{"compound": "YSn3 on an AlGaSb2(001) substrate", "method": "ML-r2SCAN with HSE06 band edges", "remark": "this method failed a lab check", "n-type Schottky barrier [eV]": 0.20}
{"compound": "TiOs on an AlGaAs2(110) substrate", "method": "ML-r2SCAN with HSE06 band edges", "remark": "this method failed a lab check", "n-type Schottky barrier [eV]": 0.71}